Properties predicted by machine learning (not calculations):

ML-r2SCAN and HSE06 gives CCoFeO5 (space group I4/mmm, tetragonal) an electronic permittivity of 4.37.

an ML model of the study of a defect (r2SCAN, against HSE06's band edges) predicts that the P interstitial in AlBO3 (space group R-3c, rhombohedral) (remark: further charges may be stable) has a defect's formation energy in mid-gap, under the growth that favours it of 8.47 eV.

ML-r2SCAN+rVV10 predicts that P2NbSb2Te (space group P-1) has a shear modulus of 27.4 GPa.

ML-HSE06 + SOC predicts that the junction between CdTe and MgSe0.25Te0.75 on CdTe(001) (remark: this method failed a lab check) has a hole barrier from the first layer into the second of 0.65 eV.